{"compound": "Ta2ZnC", "space_group": "P6_3/mmc", "system": "(0001) slab", "method": "ML-RPBE", "adsorption energy of H by RPBE [eV]": -1.14}
{"compound": "Cs2KAl3Pd3F18", "space_group": "P4/mmm", "method": "ML-r2SCAN and HSE06", "static dielectric constant": 6.42}
{"compound": "WRuP2", "space_group": "P6_3/mmc", "method": "ML-r²SCAN", "bulk modulus [GPa]": 236}
{"compound": "Li2HfPt2Se", "space_group": "P4/mmm", "system": "(211) slab", "method": "ML-GGA-PBEsol", "work function [eV]": 3.82}
{"compound": "AcN2As2", "space_group": "I4/mmm", "method": "ML-r²SCAN", "formation energy [eV/atom]": -0.59}
{"compound": "LiVF6", "space_group": "P-1", "method": "ML-r2SCAN and HSE06", "static dielectric constant": 6.9}
{"compound": "AlInIrO6", "space_group": "P-31c", "system": "at 300 K", "method": "ML-r²SCAN", "isotopically pure lattice thermal conductivity [W/(m K)]": 12.2}
{"compound": "70.1SiO2–29.9Y2O3 glass (mol%)", "method": "ML-r²SCAN", "remark": "a learned potential made the glass", "formation energy [eV/atom]": -3.34}
{"compound": "C4H16Cl2CuN4O8", "space_group": "P-1", "system": "(01-1) slab", "method": "ML-r²SCAN", "ionization potential [eV]": 5.95}
{"compound": "Sr5Ge3 on GaP(001)", "method": "ML-r2SCAN with HSE06 band edges", "remark": "this method failed a lab check", "electron barrier [eV]": 1.14}
{"compound": "Ge2SiAs3", "space_group": "C2/m", "system": "oxygen at the arsenic position (O_As)", "method": "ML-HSE", "remark": "further charges may be stable", "transition level above valence band (+1/0) [eV]": 0.24}
{"compound": "MgCuSI", "space_group": "Pmc21", "method": "ML-HSEsol", "predicted band gap [eV]": 3.01}
{"compound": "sodium trioxovanadate(V)", "space_group": "Cmcm", "method": "ML-r2SCAN+U", "remark": "without LO-TO splitting", "highest zone-center phonon [cm-1]": 1017}
{"compound": "Sb61S39 glass", "method": "ML-r2SCAN+D3", "remark": "a learned potential made the glass", "predicted gap without tail states [eV]": 1.19}
{"compound": "KTlCu2Br4", "space_group": "I222", "method": "ML-r2SCAN+rVV10", "hole mass [m_e]": 1.36}
{"compound": "LaZr2N3", "space_group": "P-3m1", "method": "ML-r²SCAN", "plasma frequency [eV]": 5.38}